Crystal & Method & Remark & Schottky barrier Φn [eV] \\
\hline
Rh2Ge deposited on Si(111), with Se segregation & ML-r2SCAN with HSE06 band edges & this method failed a lab check & 0.48 \\
PdCu3 deposited on GaN(10-10) & ML-r2SCAN with HSE06 band edges & this method failed a lab check & 1.48 \\
HfRh deposited on ZnTe(001) & ML-r2SCAN with HSE06 band edges & this method failed a lab check & 1.06 \\
Ti3Ir deposited on Si(111), with Al segregation & ML-r2SCAN with HSE06 band edges & this method failed a lab check & 0.35 \\
ErPt2 deposited on GaAs(110) & ML-r2SCAN with HSE06 band edges & this method failed a lab check; 4f levels left out & 0.58 \\
Pd2B deposited on GaAs(001) & ML-r2SCAN with HSE06 band edges & this method failed a lab check & 0.71 \\
NbZn3 deposited on ZnTe(001) & ML-r2SCAN with HSE06 band edges & this method failed a lab check & 1.31 \\
NbCr2 deposited on diamond(110) & ML-r2SCAN with HSE06 band edges & this method failed a lab check & 4.22 \\
Ni4B3 deposited on ZnO(10-10) & ML-r2SCAN with HSE06 band edges & this method failed a lab check & -0.08 \\
Ni2B deposited on O-terminated diamond(001) & ML-r2SCAN with HSE06 band edges & this method failed a lab check & 2.97 \\
TaB2 deposited on diamond(110) & ML-r2SCAN with HSE06 band edges & this method failed a lab check & 4.42 \\
TiAl deposited on β-Ga2O3(010) & ML-r2SCAN with HSE06 band edges & this method failed a lab check & 0.05 \\
Mo2B on α-Ga2O3(0001) & ML-r2SCAN with HSE06 band edges & this method failed a lab check & 0.58 \\
V3Ir on GaN(10-10) & ML-r2SCAN with HSE06 band edges & this method failed a lab check & 0.75 \\
ErAu2 deposited on Ge(111) & ML-r2SCAN with HSE06 band edges & this method failed a lab check; 4f levels left out & 0.40 \\
MgY deposited on Si(001) & ML-r2SCAN with HSE06 band edges & this method failed a lab check & 0.09 \\
LaSe on 4H-SiC(000-1) & ML-r2SCAN with HSE06 band edges & this method failed a lab check & 2.82 \\
Be deposited on α-Ga2O3(11-20) & ML-r2SCAN with HSE06 band edges & this method failed a lab check & -0.21 \\
Zr2Co deposited on AlN(0001) & ML-r2SCAN with HSE06 band edges & this method failed a lab check & 2.79 \\
YSb on H-terminated diamond(001) & ML-r2SCAN with HSE06 band edges & this method failed a lab check & 3.94 \\
Nb5Si3 deposited on AlP(001) & ML-r2SCAN with HSE06 band edges & this method failed a lab check & 0.59 \\
MoAl5 on ZnS(001) & ML-r2SCAN with HSE06 band edges & this method failed a lab check & 0.97 \\
ScRh deposited on 3C-SiC(001) & ML-r2SCAN with HSE06 band edges & this method failed a lab check & 0.45 \\
Ta2AlC on diamond(111) & ML-r2SCAN with HSE06 band edges & this method failed a lab check & 4.45 \\